Estimates for ideal, clean interfaces

- P4/mmm TiAlN2(110) [rock salt (100)] on P4/mmm MnPd(101): estimated r2SCAN+rVV10 work of separation per unit area 1.83 J m⁻²